Output of a DFT surrogate for materials that may not exist (not calculations):

ML-r2SCAN+rVV10 run on O₃H₆AuIN₂S (space group #14) finished: shear modulus μ = 7.1 GPa
ML-r2SCAN run on Sn₃Pd₁₈Pt₉Pb₂ (space group #69) finished: shear modulus μ = 47.8 GPa